Surrogate-model predictions

Compound, Functional, Remark, Result
R-3 Mo3Te4(11-20) on Fm-3m NaCl(100), surrogate r2SCAN+rVV10, this method failed a lab check: work of separation, work of separation (WoS) 0.16 J m-2
Fm-3m Pb(110) on Pbcn Rh2S3(010), surrogate r2SCAN+rVV10, this method failed a lab check: work of separation, work of separation (WoS) 1.52 J m-2
P6/mmm BaAg5(11-21) on Im-3m Nb(110), surrogate r2SCAN+rVV10, -, work of separation (WoS) 2.34 J m-2
Fdd2 PdF4(100) on R-3m AgScO2(0001), surrogate r2SCAN+rVV10, -, work of separation (WoS) 1.91 J m-2
P63/mmc Ho(0001) on Fm-3m LaMg3(111), surrogate r2SCAN+rVV10, -, work of separation (WoS) 2.16 J m-2
HgPo(100) on Rb2TeCl6(100), surrogate r2SCAN+rVV10, this method failed a lab check: work of separation, work of separation (WoS) 0.23 J m-2
SrPd5(10-10) on Pd2Ge(10-10), surrogate r2SCAN+rVV10, -, work of separation (WoS) 3.32 J m-2
V3Sn(100) on TaB2(10-12), surrogate r2SCAN+rVV10, -, work of separation (WoS) 4.06 J m-2
Pnma TiSi(210) on P4/mbm KAlF4(001), surrogate r2SCAN+rVV10, this method failed a lab check: work of separation, work of separation (WoS) 0.23 J m-2
ScSb(100) on PtCoO2(01-12), surrogate r2SCAN+rVV10, -, work of separation (WoS) 2.17 J m-2
V5Si3(110) on cubic GeTe(110), surrogate r2SCAN+rVV10, this method failed a lab check: work of separation, work of separation (WoS) 2.57 J m-2
CaMg2Sb2(0001) on BaSiF6(11-20), surrogate r2SCAN+rVV10, -, work of separation (WoS) 0.49 J m-2
Ti3Ge(110) on RuO2(100), surrogate r2SCAN+rVV10, -, work of separation (WoS) 4.91 J m-2
Pm-3m RuAl(111) on I41/amd TiO2(101), surrogate r2SCAN+rVV10, this method failed a lab check: work of separation, work of separation (WoS) 1.62 J m-2
Fe4N(111) on LaH2(111), surrogate r2SCAN+rVV10, -, work of separation (WoS) 2.15 J m-2
Cu(110) on Sb(0001), surrogate r2SCAN+rVV10, -, work of separation (WoS) 1.35 J m-2
SrMg2Bi2(0001) on SrIn2P2(0001), surrogate r2SCAN+rVV10, -, work of separation (WoS) 1.07 J m-2
Sb(0001) on a baddeleyite-structured HfO2(001) substrate, surrogate r2SCAN+rVV10, this method failed a lab check: a work of adhesion's change between two substrates, interfacial cleavage energy 0.45 J m-2
PtSi(100) on Sr(0001), surrogate r2SCAN+rVV10, -, work of separation (WoS) 2.6 J m-2
La(001) on a 4H-structured SiC(10−10) substrate, surrogate r2SCAN+rVV10, this method failed its lab check, interfacial cleavage energy 3.25 J m-2
CuAl2(101) on FeSi2(110), surrogate r2SCAN+rVV10, this method failed a lab check: work of separation, work of separation (WoS) 2.91 J m-2
AcH2(111) on InAs(110), surrogate r2SCAN+rVV10, this method failed a lab check: work of separation, work of separation (WoS) 1.17 J m-2
P21/m Zn3Mo2O9(001) on R-3m TlBiTe2(0001), surrogate r2SCAN+rVV10, -, work of separation (WoS) 0.42 J m-2
Fm-3m LaTe(100) on Fm-3m Al(111), surrogate r2SCAN+rVV10, -, work of separation (WoS) 1.12 J m-2
TiSi(001) on TiGa3(001), surrogate r2SCAN+rVV10, -, work of separation (WoS) 2.98 J m-2
ZrGe2(010) on InP(100), surrogate r2SCAN+rVV10, this method failed a lab check: work of separation, work of separation (WoS) 2.24 J m-2
hexagonal C(0001) on CdCN2(11-20), surrogate r2SCAN+rVV10, this method failed a lab check: work of separation, work of separation (WoS) 0.39 J m-2
ZrN(100) on SrZnO2(101), surrogate r2SCAN+rVV10, this method failed a lab check: work of separation, work of separation (WoS) 2.01 J m-2
Hf(0001) on a PdSi(111) substrate, surrogate r2SCAN+rVV10, "this method has passed no lab check, and failed one on pairs that react", interfacial cleavage energy 3.98 J m-2
P21/m HfTe3(001) on R-3m SmSI(0001), surrogate r2SCAN+rVV10, this method failed a lab check: work of separation, work of separation (WoS) 0.21 J m-2
TiO2(112) (I4_1/amd) on AgAuF4(100), surrogate r2SCAN+rVV10, -, work of separation (WoS) 0.64 J m-2
monoclinic Ga2O3(100) on PtAs2(100), surrogate r2SCAN+rVV10, -, work of separation (WoS) 0.46 J m-2